Estimates for ideal, clean interfaces

| Compound | Theory | Remark | Work of separation [J/m²] |
|---|---|---|---|
| P63/mmc PtSb(10-10) on F-43m CdTe(110) | ML-predicted r2SCAN+rVV10 | this method failed a lab check: work of separation | 0.37 |
| orthorhombic PtSi (011) deposited on orthorhombic Ba2ZnBi2 (011) | ML-predicted r2SCAN+rVV10 | this method failed a lab check: work of separation | 1.35 |
| C15 NdPt2 (100) deposited on trigonal La2O2S (01-11) | ML-predicted r2SCAN+rVV10 | this method failed a lab check: work of separation | 1.35 |
| tetragonal Cr5B3 (101) deposited on cubic Cs2TeBr6 (100) | ML-predicted r2SCAN+rVV10 | this method failed a lab check: work of separation | 0.58 |
| rutile IrO2 (110) deposited on hexagonal Sc2O2S (0001) | ML-predicted r2SCAN+rVV10 | this method failed a lab check: work of separation | 1.13 |
| L10 NbIr (100) deposited on monoclinic TaS3 (10-2) | ML-predicted r2SCAN+rVV10 | - | 2.84 |
| R-3m As(0001) on P63/mmc Ta2AlC(0001) | ML-predicted r2SCAN+rVV10 | - | 2.38 |
| cubic ZnSe (110) deposited on tetragonal ZnSnP2 (110) | ML-predicted r2SCAN+rVV10 | - | 1.43 |
| cubic NiMnSb (100) deposited on cubic LaNi2 (100) | ML-predicted r2SCAN+rVV10 | - | 2.99 |
| orthorhombic PtSi (100) deposited on hexagonal HfB2 (10-11) | ML-predicted r2SCAN+rVV10 | - | 3.18 |
| Pm-3m FeNi3(110) on Cmc21 Si2N2O(110) | ML-predicted r2SCAN+rVV10 | this method failed a lab check: work of separation | 2.22 |
| orthorhombic AgCuS (010) deposited on tetragonal Bi2O2Se (103) | ML-predicted r2SCAN+rVV10 | - | 0.58 |
| antiperovskite Sr3BiN (110) deposited on rhombohedral B6P (10-11) | ML-predicted r2SCAN+rVV10 | - | 1.3 |
| trigonal TiTe2 (0001) deposited on rhombohedral Ga2O3 (0001) | ML-predicted r2SCAN+rVV10 | this method failed a lab check: work of separation | 0.37 |
| trigonal Ti6O (0001) deposited on hexagonal Nb5N6 (0001) | ML-predicted r2SCAN+rVV10 | - | 4.67 |
| hexagonal Hf5Si3 (10-10) deposited on fcc Rh (100) | ML-predicted r2SCAN+rVV10 | - | 6.05 |
| tetragonal FeNi (001) deposited on cubic CdS (110) | ML-predicted r2SCAN+rVV10 | this method failed a lab check: work of separation | 1.79 |
| hexagonal Nb3Se4 (10-10) deposited on hexagonal TiSe (10-10) | ML-predicted r2SCAN+rVV10 | - | 1.07 |
| orthorhombic Ca2SnO4 (010) deposited on cubic BP (111)B | ML-predicted r2SCAN+rVV10 | - | 2.73 |
| Pnma CoB(210) on Cmc21 K2Se3(010) | ML-predicted r2SCAN+rVV10 | this method failed a lab check: work of separation | 1.43 |
| tetragonal Cr5B3 (001) deposited on cubic ScAs (100) | ML-predicted r2SCAN+rVV10 | - | 3.76 |
| P42/mnm MnF2(100) on F-43m ZnSe(110) | ML-predicted r2SCAN+rVV10 | - | 0.34 |
| film of Ni (001) on KBr (001) (rock salt structure) | ML-predicted r2SCAN+rVV10 | this method failed a lab check: a work of adhesion's change between two substrates | 0.53 |
| tetragonal TiGa3 (001) deposited on orthorhombic Sr2Si (001) | ML-predicted r2SCAN+rVV10 | this method failed a lab check: work of separation | 1.45 |
| film of TiAl (101) on GaPO4 (01−12) (berlinite structure) | ML-predicted r2SCAN+rVV10 | this method failed a lab check: a work of adhesion's change between two substrates | 1.95 |
| Cmcm TiSi2(021) on R-3m RbYS2(11-20) | ML-predicted r2SCAN+rVV10 | this method failed a lab check: work of separation | 0.91 |
| P63/mmc Ta2AlC(0001) on P63mc GaN(10-10) | ML-predicted r2SCAN+rVV10 | this method failed a lab check: work of separation | 3.99 |
| hexagonal Tm (0001) deposited on tetragonal CdZnTe2 (112) [zincblende (110)] | ML-predicted r2SCAN+rVV10 | this method failed a lab check: work of separation | 1.93 |
| tetragonal Bi2OS2 (001) deposited on orthorhombic RbO (013) | ML-predicted r2SCAN+rVV10 | - | 0.22 |
| L12 NbRh3 (111) deposited on tetragonal SmSF (001) | ML-predicted r2SCAN+rVV10 | this method failed a lab check: work of separation | 2.05 |
| hexagonal ZrNi3 (10-10) deposited on orthorhombic ZrSi (010) | ML-predicted r2SCAN+rVV10 | - | 4.07 |
| cubic LaMg2 (111) deposited on α-Ga (111) | ML-predicted r2SCAN+rVV10 | - | 2.49 |